* non-crystalline Si$_{0.56}$Ta$_{0.29}$Sc$_{0.15}$O$_{1.455}$N$_{0.41}$: ML-r2SCAN meta-GGA (remark: a learned potential made the glass) formation energy -2.55 eV/atom
* non-crystalline As$_{26}$Ga$_{19}$Te$_{32}$S$_{23}$: ML-r2SCAN+D3 (remark: a learned potential made the glass) formation energy -0.20 eV/atom